Machine-learning estimates (not calculations).

| compound | space group | case | theory | remark | result |
|---|---|---|---|---|---|
| Cu₂Mn₂Pd₃(201) surface | C2/m | - | ML-RPBE | - | ΔE_CO* (RPBE) -0.96 eV |
| amorphous Ge24Te66Se10 | - | - | ML-r2SCAN+rVV10 | a learned potential made the glass | formation energy E_f 0.04 eV atom⁻¹ |
| CaGeLa₂Te₂ | P-3m1 | - | ML-r2SCAN+rVV10 | - | bulk modulus B0 50.2 GPa |
| a-Te₀.₃₈Sb₀.₂₇Ca₀.₂As₀.₁₅ | - | - | ML-r2SCAN+rVV10 | a learned potential made the glass | E-modulus 27.2 GPa |
| amorphous silicon tantalum scandium oxynitride (Si₀.₆₆Ta₀.₁₉Sc₀.₁₅O₁.₃₄₇N₀.₄₄₉) | - | - | ML-DFT (r2SCAN) | a learned potential made the glass | energy of formation -2.48 eV atom⁻¹ |
| amorphous Ca₀.₆Th₀.₄O₁.₄/4H-SiC stack | - | - | ML-r2SCAN with hybrid band edges | a learned potential made the glass; this method failed a lab check | conduction-edge offset (Ca₀.₆Th₀.₄O₁.₄ relative to 4H-SiC) -0.13 eV |
| MnSnWO6 | P-31c | at 300 K | ML-r2SCAN+U | - | isotopically pure κph 4.9 W m-1 K-1 |
| Ni₃Be–amorphous HfSiO₄ interface | - | - | ML-DFT (r2SCAN) | a learned potential made the glass | work of separation W_sep without relaxation 1.38 J/m^2 |